At the ML-DFT-r2SCAN level, Be₃Pt₄Hf₂ (Cmce, No. 64) shows a formation energy from the elements of -0.94 eV per atom. At the ML-DFT-r2SCAN level, Ga₄Ba₃O₉ (Pm, No. 6) (temperature: 300) shows an isotropic average of the lattice thermal conductivity tensor at 300 K without isotopic disorder (phonon Boltzmann equation, r2SCAN meta-GGA) of 1.30 W/m·K.